Estimates, from a fitted model

ML-estimated bulk modulus [GPa]:
Rb6Fe2O5 (C2/m): 34.5
Ba₄Sn₃S₁₀ (barium tin sulfide): 39.8
Cr₂Mo₃N (chromium molybdenum nitride): 273
intermetallic Mo₀.₉Nb₀.₁: 255
S₀.₁O₀.₉: 6.7
intermetallic SrKBi: 23.6
Mo₂PbS₃O₁₇: 32.5
SeZn₀.₅₄Al₀.₄₆: 43.5
LiNiCl₃ (lithium nickel chloride): 25.5
KB₅.₅₅₆₆Ga₀.₁₁₃₄: 122
Mg2Zr: 61
Sm₀.₆Gd₀.₄NbO₄ (samarium gadolinium niobium oxide): 156
RhCrFeAl: 186
Cs₂Co₃SiHgS₇: 32.8
In0.01Ga0.99: 60
EuGe₃IrKr: 86
Mn₂Al₂Cl₂O₉: 48.7
Cs3ScF6: 27.4
Ba₂Al₃F₁₃ (barium aluminum fluoride): 49.1
YSeCl (P6₃/mmc): 31.3
AsTlSe3: 21.8
intermetallic CeFe₉Mo₃: 183
EuCo₂Sb₂ (europium cobalt antimonide): 47.0
CsZnI₃ (cesium zinc iodide): 11.0
Ca7Ti6N2O24: 124
Er₂Si₄As₆C (P2₁/c): 66
Bi₂Te₂Se₅: 35.2
Mo₅Si₀.₉P₀.₁B₂: 278
In₀.₆₃Ge₀.₂₁B₀.₀₆Os₀.₁: 76
Mg(ClO₃)₂: 21.3
Ni2P3: 144
HfTiScB: 105